Estimates for ideal, clean interfaces

{"compound": "cubic ZrO2(111) with a trigonal MgI2(0001) overlayer", "method": "estimated r2SCAN+rVV10", "work of separation [J/m²]": 0.26}
{"compound": "P6/mmm SrPd5(0001) on Fd-3m HfW2(111)", "method": "estimated r2SCAN+rVV10", "work of separation [J/m²]": 5.78}
{"compound": "I4/mmm TiAl3(001) on P-421m BaSe3(001)", "method": "estimated r2SCAN+rVV10", "remark": "this method failed a lab check: work of separation", "work of separation [J/m²]": 2.19}
{"compound": "hexagonal Mg(0001) with a cubic Co(111) overlayer", "method": "estimated r2SCAN+rVV10", "work of separation [J/m²]": 2.68}
{"compound": "cubic NbN(100) with a cubic La(111) overlayer", "method": "estimated r2SCAN+rVV10", "work of separation [J/m²]": 2.45}
{"compound": "P63/mmc Nb4AlC3(0001) on C2/c Pd5B2(100)", "method": "estimated r2SCAN+rVV10", "work of separation [J/m²]": 4.04}
{"compound": "rhombohedral ZrCl2(0001) with a cubic CeO2(111) overlayer", "method": "estimated r2SCAN+rVV10", "work of separation [J/m²]": 0.31}
{"compound": "P4/mmm FeNi(101) on Pm-3m Ni3Si(110)", "method": "estimated r2SCAN+rVV10", "work of separation [J/m²]": 4.38}
{"compound": "tetragonal Hf3Te2(001) with a rhombohedral PdCoO2(0001) overlayer", "method": "estimated r2SCAN+rVV10", "work of separation [J/m²]": 2.19}
{"compound": "R-3 CaSnO3(01-12) on P-1 Nb2Se9(001)", "method": "estimated r2SCAN+rVV10", "work of separation [J/m²]": 0.98}
{"compound": "Pnma SrCaSi(001) on C2/c NdNbO4(22-1)", "method": "estimated r2SCAN+rVV10", "work of separation [J/m²]": 1.31}
{"compound": "P4/nmm HfSiS(001) on P63/mmc V2AlC(0001)", "method": "estimated r2SCAN+rVV10", "work of separation [J/m²]": 2.81}
{"compound": "hexagonal Tm(0001) with a cubic ScNi2(111) overlayer", "method": "estimated r2SCAN+rVV10", "work of separation [J/m²]": 3.7}
{"compound": "cubic HfRu(100) with a cubic Ta(100) overlayer", "method": "estimated r2SCAN+rVV10", "work of separation [J/m²]": 7.07}
{"compound": "monoclinic Cu2SiS3(010) with a cubic HfMo2(110) overlayer", "method": "estimated r2SCAN+rVV10", "remark": "this method failed a lab check: work of separation", "work of separation [J/m²]": 3.4}
{"compound": "Tl(0001) on Ta2B(101)", "method": "estimated r2SCAN+rVV10", "remark": "this method has passed no lab check, and failed one on pairs that react", "work of separation [J/m²]": 2.11}